Estimated by a model fitted to DFT

| crystal | method | remark | work of separation [J/m²] |
|---|---|---|---|
| Fm-3m ScB12(110) on R-3m KSmS2(10-14) | ML-predicted r²SCAN+rVV10 | this method failed a lab check: work of separation | 1.33 |
| P6/mmm SrAg5(0001) on I4/mmm Sr4As2O(001) | ML-predicted r²SCAN+rVV10 | this method failed a lab check: work of separation | 1.03 |
| Pd(111)/Ti₂O₃(011̄2) stack | ML-predicted r²SCAN+rVV10 | - | 2.84 |
| Mg(0001)/LiCl(110) | ML-predicted r²SCAN+rVV10 | this method failed a lab check: a work of adhesion's change between two substrates | 0.3 |
| V₃B₄(110)/Sr₂NI(112̄0) stack | ML-predicted r²SCAN+rVV10 | this method failed a lab check: work of separation | 1.55 |
| Immm CsS(101) on I41/amd TiO2(101) | ML-predicted r²SCAN+rVV10 | - | 0.57 |
| Be(0001) on NbSi2(0001) (C40 structure) | ML-predicted r²SCAN+rVV10 | this method has passed no lab check, and failed one on pairs that react | 3.01 |
| Zr₂Ni(211)/Fe₃Al₂Si₄(001) stack | ML-predicted r²SCAN+rVV10 | - | 4.4 |
| NbAu₂(101̄0)/BaZnOS(010) stack | ML-predicted r²SCAN+rVV10 | this method failed a lab check: work of separation | 1.37 |
| Mo(100)/Cu₂HgSiTe₄(001) stack | ML-predicted r²SCAN+rVV10 | this method failed a lab check: work of separation | 3 |
| P63/mmc AlTi4N3(0001) on Fd-3m C(110) | ML-predicted r²SCAN+rVV10 | this method failed a lab check: work of separation | 6.84 |
| Ga(010)/BiOCl(001) | ML-predicted r²SCAN+rVV10 | this method failed a lab check: a work of adhesion's change between two substrates | 0.32 |